Within ML-r²SCAN+rVV10, AlGaIn2P4 [Pc] (remark: without LO-TO splitting) is found to have a top zone-centre optical mode of 414 cm-1.
Within ML-r2SCAN meta-GGA, O21S6Y2 [P-1] (remark: without LO-TO splitting) is found to have a top zone-centre optical mode of 1388 cm-1.
AsCa5In3P6Sr [P422] was studied in ML-r²SCAN+rVV10 (remark: without LO-TO splitting), where its top zone-centre optical mode equals 324 cm-1.
Ca3In2SO9 [Immm] was studied in ML-r2SCAN meta-GGA (remark: without LO-TO splitting), where its top zone-centre optical mode equals 908 cm-1.
Within ML-r²SCAN+rVV10, GaIn2Sb3 [I-4m2] (remark: without LO-TO splitting) is found to have a top zone-centre optical mode of 208 cm-1.
KNaP2Pt [Cmcm] was studied in ML-r²SCANh (remark: without LO-TO splitting), where its top zone-centre optical mode equals 491 cm-1.
LiMo2O6Ta [R3] was studied in ML-r²SCAN+U (remark: without LO-TO splitting), where its top zone-centre optical mode equals 757 cm-1.
Ba3HfSe5 [P4/mbm] was studied in ML-r²SCAN+rVV10 (remark: without LO-TO splitting), where its top zone-centre optical mode equals 254 cm-1.